- SrLaSn2 (Pmc21), (011) surface: ML-DFT-r2SCAN electron work function 2.9 eV
- TiNb6Ga (P4/mmm), (111) slab: ML-DFT-r2SCAN electron work function 3.8 eV